Calculated results with some random noise added

## corundum Al2O3 (R-3c), Zn_i migration, doubly positive
approximate HSE06 results
barrier to long-range migration in three dimensions: 1.93 eV

## WS2 (P63/mmc), Zn migration by the interstitial mechanism, bulk 2H, charge 0
approximate r²SCAN results
energy barrier for migration within the (0 0 1) plane: 0.89 eV